ML estimates for real and hypothetical materials (not calculations).

[ML-DFT-r2SCAN] AuSn contact on CdS(000-1): interface energy E_int = 0.5 J/m²
[ML-DFT-r2SCAN] Er3Si5 contact on CdS(0001): interface energy E_int = -1.4 J/m²
[ML-DFT-r2SCAN] PdSn4 on BP(110): interface energy E_int = 1.5 J/m²
[ML-DFT-r2SCAN] HfNi2Ga contact on GaN(0001): interface energy E_int = 1.0 J/m²
[ML-DFT-r2SCAN] CuSe2 on 6H-SiC(0001): interface energy E_int = 1.2 J/m²
[ML-DFT-r2SCAN] Re2P on Si(001): interface energy E_int = 1.4 J/m²
[ML-DFT-r2SCAN] CrSi on ZnTe(001): interface energy E_int = 1.9 J/m²
[ML-DFT-r2SCAN] Pt3In contact on Si(110), with Sc segregation: interface energy E_int = -1.5 J/m²
[ML-DFT-r2SCAN] CoAl on AlGaN2(000-1): interface energy E_int = 1.6 J/m²
[ML-DFT-r2SCAN] TiCu2Al contact on 3C-SiC(110): interface energy E_int = 2.1 J/m²
[ML-DFT-r2SCAN] TaRu contact on CdZnTe2(001): interface energy E_int = 0.7 J/m²
[ML-DFT-r2SCAN] ScNi2 on Ge(111): interface energy E_int = 0.0 J/m²